Machine-learning estimates, not calculations

crystal, space group, case, theory, remark, result
Co, P63/mmc, "Bi migration by the vacancy mechanism, hcp, on Co's site, paired with a vacancy of Co", ML-r2SCAN, -, migration barrier 1.11 eV
diamond cubic Si, Fd-3m, "P on Si's site next to interstitial vanadium (V, which isn't a vacancy)", estimated HSE06, shallow levels aren't counted, transition level ε(+1/0) measured from the VBM 0.82 eV
wurtzite GaN, -, complex of substitutional O on the N site and Fe at an interstitial site at nearest-neighbour separation, ML-predicted HSE06, shallow levels aren't counted, thermodynamic +2/+1 level above the valence band 1.93 eV
HfZrO4, Pc, "La substituting for Zr and Mg at a site normally held by Zr side by side, an ordered alloy", ML-HSE06, shallow levels aren't counted, +2/+1 thermodynamic level (from VBM) 0.4 eV
polar orthorhombic HfO2, Pca21, Ti atom occupying a Hf site paired with a Be_i interstitial, surrogate HSE06, -, energy gain upon Ti_Hf(+1) + Be_i(+2) → Ti_Hf–Be_i(+3) 0.26 eV
alpha-quartz SiO2, -, I_O-H_i pair, ML-estimated HSE06, -, binding energy of the neutral pair 3.77 eV
SiC, P63mc, "interstitially diffusing As in the +1 charge state, 4H", ML-r2SCAN, -, migration barrier 2.44 eV
beta-Ga2O3, -, complex of a molybdenum atom occupying a gallium site and zinc replacing a gallium atom, ML-predicted HSE06, -, charge-conserving binding energy for Mo_Ga(+1) + Zn_Ga(-1) → Mo_Ga–Zn_Ga(0) 0.51 eV
orthorhombic Si2N2O, -, first-neighbour pair formed by Zr on the Si sublattice and B at a site normally held by Si, ML-estimated HSE06, shallow levels aren't counted, transition level above valence band (-1/-2) 6.25 eV
alpha-BeO, -, O on Be's site next to interstitial Cr, surrogate HSE06, shallow levels aren't counted, depth of the +3/+2 level below the CBM 8.62 eV
ZrSiO4, -, "C_i carrying total charge +2, zircon-type", estimated HSE06, -, migration barrier 1.65 eV
bixbyite Y2O3, -, Sn substituting for Y with Cd at a site normally held by Y as its nearest neighbour, ML-estimated HSE06, shallow levels aren't counted, +2/+1 thermodynamic level (from VBM) 0.56 eV
β-Si3N4, P63/m, Ti at a Si site paired with a Li atom at an interstitial site, estimated HSE06, -, association energy for Ti_Si(-1) + Li_i(-1) → Ti_Si–Li_i(-2) 0.5 eV
baddeleyite (ZrO2), -, Cl interstitial paired with substitutional Sr on the Zr site at nearest-neighbour distance, estimated HSE06, -, complex binding energy for total charge +2 0.95 eV
germanium, -, Fe on interstitial sites in the +2 charge state, ML-r2SCAN, -, long-range migration barrier 0.49 eV
sapphire (Al2O3), -, complex of a Cu interstitial and an O atom at an interstitial site, estimated HSE06, -, binding energy (positive if they attract) (Fermi level at the valence band's top) -0.92 eV
"SiGe, ordered as zinc blende (the real alloy is random)", -, substitutional Mn on the Si site as a nearest neighbour of the Ge interstitial, ML-HSE06, shallow levels aren't counted, 0/-1 thermodynamic level (from VBM) 0.7 eV
rutile GeO2, P42/mnm, one Na atom in place of a host Ge atom paired with a single La atom replacing Ge at nearest-neighbour distance, ML-HSE06, -, charge-conserving binding energy for La_Ge(0) + Na_Ge(-1) → La_Ge–Na_Ge(-1) 1.59 eV